Machine-learning estimates, not calculations

ML-estimated HSE06 predicts that interstitial carbon beside a calcium atom occupying an aluminum site in wurtzite AlN (remark: shallow levels aren't counted) has a ε(+1/0) above the valence band maximum of 2.22 eV.
ML-predicted HSE06 gives the Si vacancy as a nearest neighbour of a single O interstitial in sinoite (Si2N2O) (remark: shallow levels aren't counted) a -5/-6 ionization level above the VBM of 5.36 eV.
ML-HSE06 predicts that Zn replacing a Hf atom beside S replacing an O atom in HfZrO4 [Pc] (an ordered alloy) has a stabilization energy of the pair in S_O(+2) + Zn_Hf(-2) → S_O–Zn_Hf(0) of 2.17 eV.
ML-predicted HSE06 predicts that Ag on Ti's site next to interstitial Fe in rutile TiO2 [P42/mnm] (remark: shallow levels aren't counted) has a -1/-2 level relative to the VBM of 2.12 eV.
ML-estimated HSE06 predicts that a nearest-neighbor pair of interstitial copper and arsenic in place of one hafnium atom in monoclinic HfO2 has a pair binding energy (As_Hf(+1) + Cu_i(+1) → As_Hf–Cu_i(+2)) of 0.39 eV.
ML-predicted HSE06 gives substitutional titanium on the gallium sublattice next to a titanium atom occupying a gallium site in wurtzite GaN a pair binding energy for a Fermi level at the valence band's top of -0.4 eV.
surrogate HSE06 gives one C atom in an interstitial position adjacent to F on the As sublattice in cubic GaAs a binding energy of the neutral pair of 2.04 eV.
ML-estimated HSE06 gives one Fe atom in an interstitial position immediately neighbouring the Hf vacancy in hafnon (HfSiO4) a binding energy evaluated at the valence band's top of 1.81 eV.
ML-predicted HSE06 gives Re substituting for Cu immediately neighbouring an extra Li atom between lattice sites in cuprite (Cu2O) (remark: shallow levels aren't counted) a +3/+2 thermodynamic level (from VBM) of 0.22 eV.
estimated HSE06 predicts that a complex of substitutional K on the C sublattice and a Sc atom occupying a Si site in 4H-SiC has a complex binding energy with E_F at the conduction band's bottom of -1.02 eV.
ML-estimated HSE06 gives Ca on the Ga sublattice and one Sc atom in place of a host Ga atom side by side in β-Ga2O3 a binding energy of the neutral pair of 0.1 eV.
ML-estimated r2SCAN gives the -1 state of As on the O site paired with a O vacancy in SnO2 [P42/mnm] (rutile) a diffusion barrier of 3.16 eV.
estimated HSE06 gives the 1NN complex of Fe substituting for Al with a single Mg atom replacing Al in alpha-Al2O3 [R-3c] (remark: shallow levels aren't counted) a transition level above valence band (+1/0) of 0.85 eV.
surrogate HSE06 predicts that one Se atom in place of a host Si atom with the Mn_i defect as its nearest neighbour in diamond cubic Si [Fd-3m] (remark: shallow levels aren't counted) has a transition level above valence band (+1/0) of 1.05 eV.
estimated HSE06 gives Hf atom at an interstitial site with charge +4 in YF3 (orthorhombic) a hopping barrier for long-range diffusion of 2.26 eV.
estimated r2SCAN gives the -2 state of Si_O with a neighbouring V_O in ZrO2 [P21/c] (monoclinic) a long-range migration barrier of 2.94 eV.
ML-estimated HSE06 predicts that diffusing Mn interstitials with charge +3 in SiGe, ordered as zinc blende (the real alloy is random) has a hopping barrier for long-range diffusion of 0.92 eV.
ML-r²SCAN gives vanadium migration by the interstitial mechanism in GeO2 [P42/mnm] (rutile, charge +2) a migration barrier of 1.06 eV.
estimated r2SCAN gives I atom at an interstitial site [-1] in fluorite CaF2 a long-range migration barrier of 0.9 eV.
estimated HSE06 predicts that Cu occupying one W site in the first coordination shell of an extra Co atom between lattice sites in 2H-WSe2 (remark: shallow levels aren't counted) has a transition level below conduction band (-1/-2) of 0.52 eV.
ML-HSE06 predicts that N on Ge's site next to interstitial C in germanium has a binding energy for all-neutral constituents of 2.71 eV.
ML-predicted HSE06 predicts that P at a Si site paired with a Te atom occupying a N site in beta-Si3N4 (remark: shallow levels aren't counted) has a transition level above valence band (-2/-4) of 5.6 eV.
ML-estimated HSE06 gives a beryllium atom occupying a zinc site paired with a phosphorus atom occupying an oxygen site in crystalline InGaZnO4, with Ga and Zn ordered in rows a pair binding energy at total charge +3 of 1.22 eV.
surrogate HSE06 gives I on the O sublattice as a nearest neighbour of Co at an interstitial site in zircon, ZrSiO4 (remark: shallow levels aren't counted) a transition level for +1/0 relative to the VBM of 4.88 eV.